Predictions of a model fitted to DFT for real and hypothetical materials (not first-principles results)

phosphorene monolayer on a Pd(111) electrode / ML-r2SCAN+rVV10 / rigid work of separation: 2.81 J m⁻²
InSe monolayer on a Zn(0001) electrode / ML-r2SCAN+rVV10 / rigid work of separation: 0.35 J m⁻²
h-BN monolayer on a VS2 electrode / ML-r2SCAN+rVV10 / rigid work of separation: 0.30 J m⁻²
monolayer Sb2Te3 on Ag(110) / ML-r2SCAN+rVV10 / rigid work of separation: 0.87 J m⁻²
monolayer phosphorene on CoSi2(110) / ML-r2SCAN+rVV10 / rigid work of separation: 1.93 J m⁻²
MoTe2 monolayer on a TiSe2 electrode / ML-r2SCAN+rVV10 / rigid work of separation: 0.30 J m⁻²
arsenene monolayer on a Td-WTe2 electrode / ML-r2SCAN+rVV10 / rigid work of separation: 0.26 J m⁻²
monolayer Sb2Te3 on Co(10-10) / ML-r2SCAN+rVV10 / rigid work of separation: 2.26 J m⁻²
Bi2Se3 monolayer on an Al(110) electrode / ML-r2SCAN+rVV10 / rigid work of separation: 1.12 J m⁻²
monolayer BiOCl on Pd(110) / ML-r2SCAN+rVV10 / rigid work of separation: 0.83 J m⁻²
MoS2 monolayer on a NbSe2 electrode / ML-r2SCAN+rVV10 / rigid work of separation: 0.30 J m⁻²
ZrSe2 monolayer on a Sb(01-12) electrode / ML-r2SCAN+rVV10 / rigid work of separation: 0.36 J m⁻²